{"compound": "indium(II) telluride (InTe)", "space_group": "R-3m, No. 166", "system": "Sb_Te center", "method": "ML-HSE06", "remark": "further charges may be stable", "acceptor ionization energy (0/1-) [eV]": 0.02}
{"compound": "BeSnP2", "space_group": "I-42d", "system": "Pr on Sn's site", "method": "ML-r²SCAN with HSE06 band edges", "remark": "further charges may be stable; 4f levels left out", "acceptor ionization energy (0/1-) [eV]": 0.14}
{"compound": "magnesium zinc telluride MgZnTe₂", "space_group": "I-42d, No. 122", "system": "Al_Mg center", "method": "ML-r²SCAN+rVV10 with HSE06 band edges", "remark": "further charges may be stable", "acceptor ionization energy (0/1-) [eV]": 2.48}
{"compound": "uranyl oxide (UO₃)", "space_group": "P2₁2₁2₁, No. 19", "system": "Ta_U center", "method": "ML-HSE06", "remark": "further charges may be stable", "acceptor ionization energy (0/1-) [eV]": 1.30}
{"compound": "maricite-type AgMgVO₄", "system": "Br_O center", "method": "ML-r²SCAN with HSE06 band edges", "remark": "further charges may be stable", "acceptor ionization energy (0/1-) [eV]": 3.58}
{"compound": "SrMg2As2", "space_group": "P-3m1", "system": "O on As's site", "method": "ML-HSE06", "remark": "further charges may be stable", "acceptor ionization energy (0/1-) [eV]": 1.90}
{"compound": "aluminum gallium nitride AlGaN₂", "space_group": "Pmc2₁, No. 26", "system": "Va_Al center", "method": "ML-r²SCAN with HSE06 band edges", "remark": "further charges may be stable", "acceptor ionization energy (0/1-) [eV]": 1.82}
{"compound": "vanadium copper oxide VCu₂O₂", "space_group": "I4₁/amd, No. 141", "system": "Cl_O center", "method": "ML-HSE06", "remark": "further charges may be stable", "acceptor ionization energy (0/1-) [eV]": 1.26}
{"compound": "CeAgSe2", "space_group": "I41md", "system": "Se vacancy", "method": "ML-r²SCAN+rVV10 with HSE06 band edges", "remark": "further charges may be stable", "acceptor ionization energy (0/1-) [eV]": 1.39}
{"compound": "silver zinc gallium sulfide AgZn₃GaS₅", "space_group": "P1, No. 1", "system": "Mg_Ga center", "method": "ML-r²SCAN with HSE06 band edges", "remark": "further charges may be stable", "acceptor ionization energy (0/1-) [eV]": 0.28}
{"compound": "HgIn₄P₄S", "space_group": "R3m, No. 160", "system": "Mg_In center", "method": "ML-HSE06", "remark": "further charges may be stable", "acceptor ionization energy (0/1-) [eV]": 0.02}
{"compound": "PbGeO₄", "space_group": "P2/c, No. 13", "system": "Pbᵢ center", "method": "ML-r²SCAN with HSE06 band edges", "remark": "further charges may be stable", "acceptor ionization energy (0/1-) [eV]": 2.05}